A fitted model's guesses for possibly hypothetical materials:

Formula & Space group & Case & Method & Result \\
\hline
Al4NiPb & Immm & (011) surface & ML-BEEF-vdW, on RPBE's structures & ΔE_ads of N* (DFT, BEEF-vdW) -0.73 eV \\
(0001)-oriented intermetallic LuPd2Ga surface & P6_3/mmc, hexagonal & - & an ML model of the study of adsorption in HSE06 (starting from r2SCAN's structures) & energy of oxygen adsorption with the Heyd–Scuseria–Ernzerhof (HSE06) functional -1.62 eV \\
tantalum arsenide TaAs & Pnma, orthorhombic & (101) face & ML-RPBE & N adsorption energy (RPBE) -1.01 eV \\
scandium palladium silicide ScPd2Si & Pnma, orthorhombic & (010) face & ML-RPBE & H adsorption energy (RPBE) -0.47 eV \\
(100)-oriented intermetallic WNiPt6 surface & I4/mmm, tetragonal & - & ML-DFT (r2SCAN) & DFT-r2SCAN adsorption energy of atomic hydrogen -0.72 eV \\
sodium manganese arsenide NaMnAs & P4/nmm, tetragonal & (001) face & an ML model of the study of adsorption in HSE06 (starting from r2SCAN's structures) & energy of oxygen adsorption with the Heyd–Scuseria–Ernzerhof (HSE06) functional 1.32 eV \\
(001)-oriented Bi2 P1 surface & I4/mmm, tetragonal & - & ML-DFT (r2SCAN) & DFT-r2SCAN adsorption energy of atomic sulfur -0.06 eV \\
(101)-oriented intermetallic MgCrRh2 surface & P4/mmm, tetragonal & - & an ML model of the study of adsorption in HSE06+D4 (starting from r2SCAN+rVV10's structures) & H* adsorption energy ΔE_ads (hybrid DFT, HSE06+D4) -0.98 eV \\
scandium hafnium titanium carbide Sc2Hf5TiC8 & P4/mmm, tetragonal & (001) face & ML-RPBE & Cl adsorption energy (RPBE) -1.00 eV \\
(10-2)-oriented As3 Ge1 Li5 surface & P2_1/c, monoclinic & - & ML-RPBE & H adsorption energy (RPBE) 0.45 eV \\
titanium indium antimonide Ti2In3Sb3 & Pmmm, orthorhombic & (112) face & ML-RPBE & H adsorption energy (RPBE) -0.02 eV \\
palladium tin germanide Pd5SnGe & P4/mmm, tetragonal & (001) face & ML-RPBE & H adsorption energy (RPBE) -0.26 eV \\
(001)-oriented C2 N1 Ti3 surface & Immm, orthorhombic & - & an ML model of the study of adsorption in HSE06 (starting from r2SCAN's structures) & energy of chlorine adsorption with the Heyd–Scuseria–Ernzerhof (HSE06) functional -0.94 eV \\
titanium scandium nitride TiSc2N & Cmcm, orthorhombic & (011) face & ML-DFT (r2SCAN) & DFT-r2SCAN adsorption energy of atomic oxygen -3.88 eV \\
(0001)-oriented intermetallic Sc2Mg3Ag4 surface & P-3m1, trigonal & - & ML-DFT (r2SCAN) & DFT-r2SCAN adsorption energy of atomic fluorine -2.41 eV \\
(11-21)-oriented intermetallic ErRhPb surface & P-62m, hexagonal & - & ML-RPBE & Cl adsorption energy (RPBE) -1.92 eV \\
indium tin tungsten carbide InSnW4C2 & R3m, rhombohedral & (11-20) face & ML-RPBE & N adsorption energy (RPBE) -1.06 eV \\
Hf5Si4 & P41212 & (110) surface & ML-RPBE & N adsorption energy (RPBE) -2.27 eV \\
(001)-oriented Se1 Te4 Y4 surface & C2/m, monoclinic & - & an ML model of the study of adsorption in HSE06 (starting from r2SCAN's structures) & energy of adsorption of CO from the Heyd–Scuseria–Ernzerhof (HSE06) functional -0.69 eV \\
(001)-oriented intermetallic ZrAu2 surface & I4/mmm, tetragonal & - & an ML model of the study of adsorption in HSE06 (starting from r2SCAN+rVV10's structures) & energy of adsorption of CO from the Heyd–Scuseria–Ernzerhof (HSE06) functional -0.77 eV \\
CaNiO & P42/mmc & (101) surface & ML-RPBE & O adsorption energy (RPBE) -0.60 eV \\
(100)-oriented S4 Ta5 Te4 surface & P-1, triclinic & - & ML-RPBE & H adsorption energy (RPBE) 0.07 eV \\
potassium palladium silicide K2Pd2Si & R-3m, rhombohedral & (0001) face & ML-RPBE & H adsorption energy (RPBE) -0.10 eV \\
(112)-oriented intermetallic NiIr2 surface & I4/mmm, tetragonal & - & an ML model of the study of adsorption in HSE06 (starting from r2SCAN's structures) & energy of oxygen adsorption with the Heyd–Scuseria–Ernzerhof (HSE06) functional 0.55 eV \\
palladium silver telluride Pd6AgTe & C2/m, monoclinic & (110) face & ML-RPBE & H adsorption energy (RPBE) -0.31 eV \\
(131)-oriented ordered AlGe0.5Si1.5 surface & C222_1, orthorhombic & - & ML-BEEF-vdW, on RPBE's structures & ΔE_ads of O* (DFT, BEEF-vdW) -1.42 eV \\
hafnium tungsten sulfide Hf9W4S & P4/mmm, tetragonal & (102) face & an ML model of the study of adsorption in HSE06 (starting from r2SCAN's structures) & energy of fluorine adsorption with the Heyd–Scuseria–Ernzerhof (HSE06) functional -2.77 eV \\
sodium platinum boride NaPt3B & P-62m, hexagonal & (11-20) face & ML-RPBE & C adsorption energy (RPBE) 2.18 eV \\
(010)-oriented As1 Pb2 Se27 Th1 Y25 surface & Cmm2, orthorhombic & - & ML-RPBE & H adsorption energy (RPBE) -0.11 eV \\
(0001)-oriented intermetallic BiPtGa surface & P6_3/mmc, hexagonal & - & ML-RPBE & H adsorption energy (RPBE) 0.30 eV \\
(211)-oriented intermetallic Pr3Ni4Ga4 surface & I-43m, cubic & - & ML-RPBE & H adsorption energy (RPBE) -0.80 eV \\
(11-20)-oriented intermetallic Ca3YGaPt2 surface & R3m, rhombohedral & - & ML-RPBE & H adsorption energy (RPBE) -0.54 eV \\